1. GaN(0001) contacted by Ta5Si3: ML-r2SCAN with HSE06 band edges (remark: this method failed a lab check) n-type Schottky barrier height 0.99 eV
2. SiGe(110) contacted by V3B2: ML-r2SCAN with HSE06 band edges (remark: this method failed a lab check) n-type Schottky barrier height 0.63 eV